Surrogate-model predictions

Calculations on an O-for-N substitution adjacent to a Mo-for-Ga substitution in GaN with surrogate DFT-HSE06 (remark: shallow levels aren't counted) yield a (4+/3+) thermodynamic transition level above the valence band edge of 0.05 eV.

Calculations on vacancy-mediated Y diffusion on the Zn sublattice in ZnTe (singly negative) with ML-predicted DFT-r2SCAN yield a migration barrier of 1.56 eV.

Calculations on a Cr interstitial defect adjacent to a Hf-for-Si substitution in β-Si3N4 with surrogate DFT-HSE06 (remark: shallow levels aren't counted) yield a (1+/0) thermodynamic transition level above the valence band edge of 3.23 eV.

Calculations on a Mo-for-La substitution adjacent to a F-for-O substitution in hexagonal La2O3 [P-3m1] with surrogate DFT-HSE06 yield an association energy (energy cost of separating the pair) for (F_O-Mo_La)[2−] from F_O[1+] + Mo_La[3−] of 0.72 eV.

Calculations on a C interstitial defect adjacent to a substitutional Pd dopant in Si with ML-DFT-HSE06 (remark: shallow levels aren't counted) yield a (1+/0) thermodynamic transition level above the valence band edge of 0.18 eV.

With ML-DFT-HSE06, we obtain for a Cu interstitial defect adjacent to a Ga-for-Zn substitution in ZnO an association energy (energy cost of separating the pair) for (Ga_Zn-Cu_i)[2+] from Ga_Zn[1+] + Cu_i[1+] of -0.53 eV.

Calculations on a Fe interstitial defect adjacent to a Re-for-Si substitution in α-quartz SiO2 with ML-DFT-HSE06 (remark: shallow levels aren't counted) yield a (0/1−) thermodynamic transition level above the valence band edge of 6.13 eV.

Calculations on the P vacancy adjacent to an As-for-P substitution in GaP with ML-DFT-HSE06 (remark: shallow levels aren't counted) yield a (1−/3−) thermodynamic transition level above the valence band edge of 2.05 eV.

With ML-estimated DFT-HSE06, we obtain for a Zr-for-Ca substitution adjacent to a Na-for-Ca substitution in α-CaF2 an association energy (energy cost of separating the pair) for (Na_Ca-Zr_Ca)[0] from Na_Ca[1−] + Zr_Ca[1+] of 0.51 eV.

With estimated DFT-HSE06, we obtain for a vacancy of Ga next to a vacancy of Ga in β-Ga2O3 [C2/m] (remark: shallow levels aren't counted) a (4−/5−) thermodynamic transition level above the valence band edge of 2.89 eV.

With ML-estimated DFT-HSE06, we obtain for a Cd-for-Hf substitution adjacent to an Ag-for-Hf substitution in o-HfO2 [Pca2_1] (remark: shallow levels aren't counted) a (3−/4−) thermodynamic transition level above the valence band edge of 2.08 eV.

With ML-predicted DFT-HSE06, we obtain for a Ga-for-O substitution adjacent to an Ag-for-Y substitution in bixbyite Y2O3 (remark: shallow levels aren't counted) a (4+/3+) thermodynamic transition level above the valence band edge of 0.66 eV.

With ML-estimated DFT-HSE06, we obtain for a Cl interstitial defect adjacent to a K-for-Ge substitution in α-quartz GeO2 (remark: shallow levels aren't counted) a (0/1−) thermodynamic transition level below the conduction band edge of 3.38 eV.

Calculations on Y on Zr's site next to a vacancy of Zr in monoclinic ZrO2 [P21/c] with ML-estimated DFT-HSE06 (remark: shallow levels aren't counted) yield a (1−/3−) thermodynamic transition level above the valence band edge of 2.14 eV.

Calculations on a Se-for-O substitution adjacent to a Be-for-Al substitution in alpha-Al2O3 [R-3c] with ML-estimated DFT-HSE06 yield an association energy (energy cost of separating the pair) for (Be_Al-Se_O)[1+] from Be_Al[1−] + Se_O[2+] of 2.2 eV.

Calculations on a substitutional Zn dopant adjacent to a substitutional Te dopant in Ge with ML-predicted DFT-HSE06 yield an association energy (energy cost of separating the pair) for neutral defects of 2.95 eV.